Estimates for ideal, clean interfaces

Al(001) on HfO2(001) (baddeleyite structure) / ML-predicted r²SCAN+rVV10 (remark: this method failed a lab check: a work of adhesion's change between two substrates) / interfacial work of separation 1.3 J m-2
P63/mmc Lu(0001) on F-43m InP(110) / ML-predicted r²SCAN+rVV10 (remark: this method failed a lab check: work of separation) / interfacial work of separation 2.4 J m-2
interface between Ni(111) and MoC(10−10) / ML-predicted r²SCAN+rVV10 (remark: this method has passed no lab check, and failed one on pairs that react) / interfacial work of separation 4.8 J m-2
TbHg(100) on top of AlInN2(010) [wurtzite (10-10)] / ML-predicted r²SCAN+rVV10 (remark: this method failed a lab check: work of separation) / interfacial work of separation 2.8 J m-2
Fd-3m YIr2(100) on C2/m TaTe2(20-1) / ML-predicted r²SCAN+rVV10 / interfacial work of separation 1.6 J m-2
Fm-3m Cu(100) on Pm-3n Nb3Au(100) / ML-predicted r²SCAN+rVV10 / interfacial work of separation 3.9 J m-2
NbC(100) on top of CaCN2(01-12) / ML-predicted r²SCAN+rVV10 (remark: this method failed a lab check: work of separation) / interfacial work of separation 0.8 J m-2
PtSe2(0001) on top of Re(0001) / ML-predicted r²SCAN+rVV10 / interfacial work of separation 1.8 J m-2
I4/mmm In(101) on Pnma LaYO3(100) / ML-predicted r²SCAN+rVV10 (remark: this method failed a lab check: work of separation) / interfacial work of separation 0.9 J m-2
Li2CeP2(0001) on top of AgYTe2(101) / ML-predicted r²SCAN+rVV10 / interfacial work of separation 0.5 J m-2
interface between CuPd(110) and YF3(111) / ML-predicted r²SCAN+rVV10 (remark: this method failed a lab check: a work of adhesion's change between two substrates) / interfacial work of separation 0.6 J m-2
TaMoN(001) on top of Sr4As2O(001) / ML-predicted r²SCAN+rVV10 (remark: this method failed a lab check: work of separation) / interfacial work of separation 0.8 J m-2
Re(10-10) on top of Rh2P(100) / ML-predicted r²SCAN+rVV10 / interfacial work of separation 5.5 J m-2
Ti2O(10-10) on top of ZrGe2(001) / ML-predicted r²SCAN+rVV10 / interfacial work of separation 3.7 J m-2
Cmcm BaPd(010) on Cmmm Ta5B6(010) / ML-predicted r²SCAN+rVV10 / interfacial work of separation 2 J m-2
SnS2(0001) on top of BaPdS2(110) / ML-predicted r²SCAN+rVV10 / interfacial work of separation 0.4 J m-2
C2/c Ta6S(100) on Im-3m Ta(110) / ML-predicted r²SCAN+rVV10 / interfacial work of separation 4.3 J m-2
MnAs(10-10) on top of GaAs(100) / ML-predicted r²SCAN+rVV10 (remark: this method failed a lab check: work of separation) / interfacial work of separation 1.5 J m-2
Zn(0001) on SrO(110) (rock salt structure) / ML-predicted r²SCAN+rVV10 (remark: this method failed a lab check: a work of adhesion's change between two substrates) / interfacial work of separation 1.2 J m-2
Fm-3m Ag(111) on P63mc MgTe(11-20) / ML-predicted r²SCAN+rVV10 (remark: this method failed a lab check: work of separation) / interfacial work of separation 0.7 J m-2
La(111) on MgSiN2(100) (β-NaFeO2 structure) / ML-predicted r²SCAN+rVV10 (remark: this method failed its lab check) / interfacial work of separation 2.3 J m-2
interface between CoAl(110) and β-gallia-structured Ga2O3(100) / ML-predicted r²SCAN+rVV10 (remark: this method failed a lab check: a work of adhesion's change between two substrates) / interfacial work of separation 0.9 J m-2
CrO2(100) on top of Mo2C(101) / ML-predicted r²SCAN+rVV10 / interfacial work of separation 3 J m-2
RuAl(110) on CoSi(001) (FeSi structure) / ML-predicted r²SCAN+rVV10 (remark: this method has passed no lab check, and failed one on pairs that react) / interfacial work of separation 4.2 J m-2
F-43m BP(100) on P42/mnm ZnF2(110) / ML-predicted r²SCAN+rVV10 / interfacial work of separation 1.2 J m-2
Imm2 Cu2SnTe3(101) on C2/m NbTe2(20-1) / ML-predicted r²SCAN+rVV10 / interfacial work of separation 0.4 J m-2
Mo5Si3(110) on top of Ti3B4(001) / ML-predicted r²SCAN+rVV10 / interfacial work of separation 3.5 J m-2
Fm-3m Cs2GeF6(111) on R-3 MgPSe3(0001) / ML-predicted r²SCAN+rVV10 / interfacial work of separation 0.2 J m-2
Pm-3m YbIn(111) on Fm-3m KCl(100) / ML-predicted r²SCAN+rVV10 (remark: this method failed a lab check: work of separation) / interfacial work of separation 0.4 J m-2
BaAgP(11-20) on top of Sb2Te3(0001) / ML-predicted r²SCAN+rVV10 / interfacial work of separation 0.7 J m-2
Nb5B6(010) on top of MgO(100) / ML-predicted r²SCAN+rVV10 (remark: this method failed a lab check: work of separation) / interfacial work of separation 1 J m-2
RuSi(100) on top of SrSi6N8(100) / ML-predicted r²SCAN+rVV10 / interfacial work of separation 2.6 J m-2